Estimated by a model fitted to DFT

- 2H-AgAlO2 (10-10) with a cubic Ti2C (110) overlayer: estimated r²SCAN+rVV10 (remark: this method failed a lab check: work of separation) ideal work of separation 2.69 J/m^2
- rhombohedral As (0001) with a hexagonal HfB2 (0001) overlayer: estimated r²SCAN+rVV10 ideal work of separation 2.64 J/m^2
- I4/mcm Cr5B3(001) on Pm-3m LuPd(100): estimated r²SCAN+rVV10 ideal work of separation 4.05 J/m^2
- L12 CuAu3 (100) with a cubic Laves phase PrPt2 (111) overlayer: estimated r²SCAN+rVV10 ideal work of separation 3.21 J/m^2